ErAu on InAlP2(110) was studied in ML-r²SCAN, where its interface energy equals -0.34 J/m².